Estimates, from a fitted model

For each compound: ML-estimated band gap [eV]; ML-estimated thermal conductivity [W/mK]; ML-estimated atomic volume [Å³]
Ge0.9Sn0.1S | 1.51, 1.07, 21.6
GeIn2MoO8 | 3.60, 3.22, 12.03
Zn2Se0.8Te0.2S | 2.74, 4.53, 21.7
K12Si4PdSe15 | 1.97, 0.72, 30.5
Si0.1W0.9S2 | 2.07, 38.4, 18.18
Tl2NiO2 | 1.27, 2.87, 17.99
Nd4GaScSe9 | 1.52, 0.74, 25.0
Fd-3m Ho2V0.06Ti1.94O7 | 3.00, 1.98, 11.65